hexagonal YGa2(0001)/tetragonal TeO2(100) contact; ML-r2SCAN+rVV10 with HSE06 band edges (remark: this method failed a lab check); n-type Schottky barrier height 1.37 eV
RhP2O6 (Pmna), C atom occupying an O lattice site (CO); ML-r2SCAN with HSE06 band edges (remark: further charges may be stable); trap level E_t − E_v (0/-) 1.86 eV
Cs5Ru6W9Br15F20 (Pmmn), at T = 300 K; ML-r2SCAN+U+rVV10; k_L (no isotope scattering) 0.75 W/mK
Al0.125Ga0.875P0.6875Sb0.3125–Al0.625Ga0.375As heterointerface, coherently strained to (110)-oriented In0.625Ga0.375P; ML-HSE06 with spin–orbit coupling (remark: this method failed a lab check); conduction-band edge of Al0.625Ga0.375As above that of Al0.125Ga0.875P0.6875Sb0.3125 0.08 eV
CdGeAsP (Cc), Mn atom occupying a Cd lattice site (MnCd); ML-HSE06 (remark: further charges may be stable); trap level E_t − E_v (+/0) 0.01 eV
Co9Ge2Si (Immm), (112) slab; ML-r2SCAN; surface energy σ 1.82 J m⁻²
monolayer TiS3 on Zr(0001); ML-r2SCAN+rVV10 with HSE06 band edges (remark: this method failed a lab check); n-type Schottky barrier height -0.02 eV
a-Si0.88Ca0.11Zr0.01O1.89; ML-r2SCAN+rVV10 (remark: a learned potential made the glass); ρ 2.36 g/cm3
Si27As4 (I-43m); ML-r2SCAN; average linear thermal expansivity at T = 300 K 3.7 10⁻⁶/K
Cu3Au(111) on a LiCl(001) substrate; ML-r2SCAN+rVV10 with HSE06 band edges; n-type Schottky barrier height 4.24 eV
Sr4Sb6O19 (I23), Sr self-interstitial (Sr_i); ML-HSE06 (remark: further charges may be stable); trap level E_t − E_v (+/0) 3.40 eV
Li5Cr3Co2S3O18 (P-1), Cr vacancy (VCr); ML-r2SCAN with HSE06 band edges (remark: further charges may be stable); trap level E_t − E_v (0/-) 1.54 eV
BL NiGe4Y2H8O4; ML-r2SCAN+rVV10 (remark: this method failed a lab check); work of adhesion (W_ad) 0.413 J m⁻²
SrBi2O4 (R-3m), In interstitial (In_i), in the growth regime where the defect forms most readily; ML-r2SCAN with HSE06 band edges (remark: further charges may be stable); defect formation enthalpy with the Fermi energy at midgap 2.43 eV
GeSbTe3 (Pc); ML-HSE06; predicted band gap E_g 0.72 eV
a-Hf0.62La0.24Zr0.14O1.88; ML-r2SCAN+rVV10 (remark: a learned potential made the glass); formation energy E_f -3.75 eV atom⁻¹
Ibam SiSe2(100) on P42/mnm TiO2(110); ML-r2SCAN+rVV10 with HSE06 band edges; valence-band edge of SiSe2 above that of TiO2 1.69 eV
Pt(111) on an Al-terminated LiAlO2(101) substrate; ML-r2SCAN+rVV10 with HSE06 band edges; n-type Schottky barrier height 3.83 eV
Ca2ScRuO6 (P21/c); ML-r2SCAN and HSE06; optical permittivity ε_opt 5.17
TiPt8/SiGe(110); ML-r2SCAN; interface energy -1.34 J m⁻²
CaCu (P4/mmm); ML-r2SCAN, quasi-harmonic to first order; average linear CTE at 300 K (r2SCAN) 19.6 10⁻⁶/K
Sc0.7Mg0.3O0.82N0.35/GaN; ML-r2SCAN with hybrid band edges (remark: a learned potential made the glass; this method failed a lab check); conduction-band edge of Sc0.7Mg0.3O0.82N0.35 above that of GaN 1.04 eV
crystalline V3TaN4 on amorphous ZrO2 with 4.5 O/nm² between them; ML-r2SCAN (remark: a learned potential made the glass); unrelaxed work of separation 3.87 J m⁻²
NbTa (Cmmm), (113) surface; ML-r2SCAN+rVV10; surface energy σ 2.91 J m⁻²
K2VS3 (P-1), S self-interstitial (S_i), in the growth regime where the defect forms most readily; ML-r2SCAN+rVV10 with HSE06 band edges (remark: further charges may be stable); defect formation enthalpy with the Fermi energy at midgap 0.71 eV
Sb(0001)/ML MoS2 junction; ML-r2SCAN+rVV10 with HSE06 band edges (remark: this method failed a lab check); n-type Schottky barrier height 0.21 eV
body-centered cubic gallium (Im-3m), dilute Sn dopant; ML-r2SCAN; ΔH_sol (elemental solute reference) 0.73 eV
CuMoO2 (R-3m), (0001) slab; ML-r2SCAN; vacuum work function 5.13 eV
ZnCdHg4Ru6Se18 (P-1); ML-r2SCAN+rVV10; predicted band gap E_g 0.30 eV
ScIn5S9 (P63cm); ML-r2SCAN; enthalpy of formation -0.97 eV atom⁻¹
SnCdO2 (Pna21), temperature: 300; ML-r2SCAN; r2SCAN-BTE orientationally averaged lattice thermal conductivity at 300 K in the isotopically pure limit 2.81 W/mK
ZrO2 with a largely disordered CaAl metal gate, with 2 interfacial O atoms per nm²; ML-r2SCAN (remark: a learned potential made the glass); unrelaxed work of separation 3.48 J m⁻²